Ta(Bi) alloy at 550 K
functional: ML-r2SCAN
free energy of segregation to grain boundaries: -0.7 eV

Mg3Y on a-HfO2
functional: ML-r2SCAN
remark: a learned potential made the glass; this method failed a lab check
effective work function: 3.3 eV

magnesium gold germanide (Mg3Au4Ge) (R-3m, no. 166)
functional: ML-r2SCAN
plasma frequency: 6.3 eV

α-FeSi2/GaAs(100) contact
functional: ML-r2SCAN
interface energy: 1.9 J/m²